# Neural-network predictions (not simulated directly)

Calculations on Pm-3m YbHg(100) on Pbcm PbO(100), fit 2 with ML-r2SCAN+rVV10 with HSE06 band edges (remark: this method failed a lab check) yield an electron barrier height of 0.2 eV.
Calculations on In(101) on Ga2O3(100) (β-gallia structure) with ML-r2SCAN+rVV10 with HSE06 band edges yield an electron barrier height of 0.3 eV.
With ML-HSE06+SOC, we obtain for the junction between In0.5Ga0.5As0.5625Sb0.4375 and InP, pseudomorphic on AlSb(001) (remark: this method failed a lab check) a band offset VBM(In0.5Ga0.5As0.5625Sb0.4375) − VBM(InP) of 0.5 eV.
Calculations on KS5SiTa in P-1 with ML-r2SCAN+D4 yield a shear modulus μ of 13 GPa.
With ML-r2SCAN+rVV10, we obtain for glassy W11.4Si8.8B7.7Li5.7O66.3 (remark: a learned potential made the glass) a Young modulus of 41 GPa.
With ML-DFT (r2SCAN), we obtain for the (101) surface of MnNiAl2 in I4/mmm an E_vac − EF of 4.0 eV.
Calculations on amorphous Si57La39Al4 oxynitride with 54% N with ML-r2SCAN+rVV10 (remark: a learned potential made the glass) yield a mass per unit volume of 4.6 g/cc.
Calculations on Co2Ge3Mn2Sr(100) in P4mm with ML-DFT (r2SCAN) yield an E_vac − EF of 3.9 eV.
Calculations on As3Fe8Pd13(210) in Pbca with ML-DFT (r2SCAN) yield an E_vac − EF of 4.6 eV.
With ML-DFT (r2SCAN), we obtain for an amorphous SiO2–HfO2 dielectric stack incorporating a layer of Mg–P–O with cation fractions of 75% Mg and 25% P (remark: a learned potential made the glass; this method failed a lab check; the HfO2 is largely crystalline) a ΔVt of -0.31 V.
With ML-DFT (r2SCAN), we obtain for the (11-20) surface of Cu4PbP10 in R3m (from the bulk band edges) an ionisation energy of 5.3 eV.
Calculations on VB2 on CdTe(001) with ML-DFT (r2SCAN) yield a γ_int of 1.8 J/m2.
Calculations on Ag2CdS4Si in Pc with an ML model of an optimally tuned hybrid with spin-orbit coupling yield an estimated electronic band gap of 3.0 eV.
With ML-r2SCAN+rVV10, we obtain for FeC2P2S2 (2L) (remark: this method failed a lab check) a work of separation W_sep of 0.31 J/m2.
With ML-hybrid DFT (HSE06), we obtain for the (10-17) surface of CaMn3Br8 in R-3m (from the bulk band edges) an ionisation energy of 7.4 eV.
With ML-DFT-PBEsol, we obtain for AlCu3O6(100) in Ia-3 an E_surf of 1.1 J/m2.
Calculations on glassy Sn19.2Zn9.2Zr5.9In2.6O63.2 with ML-r2SCAN+rVV10 (remark: a learned potential made the glass) yield a mass per unit volume of 6.2 g/cc.
Calculations on CSc2Si2W2 in C2/m with ML-DFT (r2SCAN) (remark: without LO-TO splitting) yield a maximum zone-center phonon frequency (no LO-TO splitting) of 771 1/cm.
With ML-r2SCAN+rVV10 with HSE06 band edges, we obtain for monolayer GeSe on HfSiS (remark: this method failed a lab check) an electron barrier height of 1.4 eV.
With an ML model of a dielectric-dependent hybrid+SOC, we obtain for the junction between PbHfO3 and Sr0.5Ca0.5HfO3, pseudomorphic on BiLuO3(001) (remark: this method failed a lab check) a band offset CBM(Sr0.5Ca0.5HfO3) − CBM(PbHfO3) of 1.9 eV.
With ML-r2SCAN+rVV10, we obtain for AsBa8P9Ti2 in P42/nmc a bulk modulus B0 of 44 GPa.
With ML-r2SCAN+rVV10, we obtain for O2Se3Si3Sn2 in C2/m an E_form of -1.1 eV/atom.
With ML-DFT (r2SCAN), we obtain for Ca4La3Tl9 in P-3m1 an estimated electronic band gap of 0.0 eV.
Calculations on C solute in Al at 900 K with ML-DFT (r2SCAN) yield a free energy of solute segregation to grain boundaries of -0.4 eV.